Output of a DFT surrogate for materials that may not exist (not simulated directly)

ML-r2SCAN meta-GGA predicts that trigonal Hf2TcAs (01-11) (P3m1) has a workfunction of 3.90 eV.

ML-r2SCAN meta-GGA predicts that glassy Se-Sb-S-Ge (26 at.% Sb, 19 at.% S and 11 at.% Ge, balance Se) (remark: a learned potential made the glass) has a static dielectric constant of 16.1.

ML-r2SCAN meta-GGA predicts that an amorphous SiO2/HfO2 stack with an oxide layer whose cations are 75% tin and 25% gallium (remark: a learned potential made the glass; this method failed a lab check; the HfO2 is largely crystalline) has a Vth change of 0.019 V.

an ML model of the study of a defect (r2SCAN, against HSE06's band edges) predicts that aluminum-site platinum (PtAl) in monoclinic Ca11Al14O32 (C2) (remark: further charges may be stable) has an E_f(defect) at EF = (EV + EC)/2 for the most favorable chemical potentials of 3.10 eV.

ML-r2SCAN meta-GGA predicts that the (100) surface of Cs2RbInF6 (Fm-3m) has a specific surface energy of 0.32 J m-2.

ML-r2SCAN+rVV10 gives K(110) on S-ended Ti2SC(0001) (211 MAX structure) (remark: this method failed a lab check) an ideal work of separation (W_sep) of 1.39 J m-2.

ML-r2SCAN+rVV10 with HSE06 band edges predicts that a SrO2(001)/LaSF(001) junction has a valence band offset of the film with respect to the substrate of 0.47 eV.

ML-r2SCAN meta-GGA gives rhombohedral BaHfN2 (R-3m) a high-frequency dielectric constant ε∞ of 9.6.

ML-r2SCAN meta-GGA gives Ca2NiPt2 (Immm) a shear modulus of 38.8 GPa.

an ML model of a dielectric-dependent hybrid + spin-orbit coupling gives Ba0.5Ca0.5SnO3/K0.5Na0.5SbO3 on PrScO3(001) (remark: this method failed a lab check) a valence band offset of the first layer with respect to the second layer of -0.23 eV.

ML-r2SCAN meta-GGA gives rhombohedral Ba3CaMg8 (R3m) a formation energy of -0.06 eV/atom.

ML-r2SCAN+rVV10 gives tetragonal Na4Ba2OsTaO6F6 (I4/mmm) a formation energy of -2.91 eV/atom.

ML-r2SCAN+rVV10 predicts that cubic Ca2AlNbO6 (Fm-3m) has a shear modulus of 119 GPa.

ML-r2SCAN meta-GGA gives tetragonal Pd3B2 (P4/mbm) (remark: without LO-TO splitting) a top zone-centre optical mode of 653 1/cm.

ML-HSE06 hybrid DFT gives orthorhombic GeSiO4 (130) (C222_1) (from the bulk band edges) an ionization energy of 9.81 eV.

ML-r2SCAN+rVV10 with HSE06 band edges gives Hf(0001) deposited on rock salt-type BaO(001) an n-SBH of -0.07 eV.

ML-r2SCAN meta-GGA predicts that glassy aluminum lanthanum tantalum oxide (Al0.4La0.39Ta0.21O1.71) (remark: a learned potential made the glass) has a static dielectric constant of 17.4.

ML-HSE06 hybrid DFT predicts that tetragonal BiAuF6 (P4_12_12) has a predicted band gap of 3.45 eV.

ML-DFT-LDA predicts that the (11-20) surface of Hf2Ag (P6/mmm) has a workfunction of 4.49 eV.

ML-r2SCAN with HSE06 band edges predicts that gallium-site magnesium (MgGa) in hexagonal GaN (P6_3mc) (at the chemical potential limit most favorable to the defect) (remark: further charges may be stable) has an energy of defect formation with the Fermi level at the gap centre of 0.83 eV.

ML-r2SCAN+rVV10 gives tetragonal Mg9Mn14In4Ag7Pd35 (I-4) a shear modulus of 46.2 GPa.

ML-r2SCAN meta-GGA gives crystalline Al3Mo deposited on a-Al2O3 (remark: a learned potential made the glass; this method failed a lab check) an effective work function of 3.78 eV.

ML-r2SCAN meta-GGA predicts that orthorhombic SrCd2In (Amm2) has a predicted band gap of 0.00 eV.

ML-r2SCAN meta-GGA gives tetragonal Si7Ge3 (I-42m) an average linear thermal expansion coefficient at 300 K of 4.1 ppm/°C.

ML-r2SCAN meta-GGA predicts that rhombohedral Mg6NpAlO10 (R-3m) has a predicted band gap of 1.00 eV.

ML-RPBE predicts that monoclinic Ti3Nb4Si8Mo2 (010) (Cm) has a RPBE adsorption energy of C of 1.48 eV.

ML-HSE06 hybrid DFT predicts that In9Ga4BiP12 (R3) has a high-frequency dielectric constant ε∞ of 10.0.

ML-r2SCAN meta-GGA gives Ir alloyed with Tl (T = 550 K) a Gibbs free energy of grain boundary segregation of -1.15 eV.

ML-r2SCAN meta-GGA predicts that glassy niobium yttrium oxide (Nb0.75Y0.25O2.25) (remark: a learned potential made the glass) has a static dielectric constant of 22.0.

ML-r2SCAN+rVV10 with HSE06 band edges predicts that a KErS2(10-14)/perovskite CaSnO3(001) junction (remark: 4f levels left out) has a valence band offset of the film with respect to the substrate of 2.02 eV.

ML-r2SCAN meta-GGA gives orthorhombic La3Pd3Ga8 (112) (Immm) a workfunction of 3.66 eV.

ML-r2SCAN meta-GGA predicts that barite-type RaSO4 (for T = 300 K) has a κ_lat without phonon-isotope scattering of 0.75 W/m·K.